Q: What does ML-DFT-HSE06 give for KLa<sub>19</sub>O<sub>44</sub>Se<sub>2</sub>Te<sub>3</sub> (space group P-1)?
A: The estimated energy gap is 4.08 eV.

Q: What does ML-DFT-HSE06 give for CaAgP (space group Cc)?
A: The estimated energy gap is 0.66 eV.

Q: What does ML-DFT-HSE06 give for O<sub>2</sub>SeZn<sub>3</sub> (space group P1)?
A: The estimated energy gap is 1.79 eV.

Task: estimate the ML-DFT-HSE06 result for AuBTe<sub>4</sub>Zn<sub>2</sub> (space group I-42m).
Answer: estimated energy gap 1.67 eV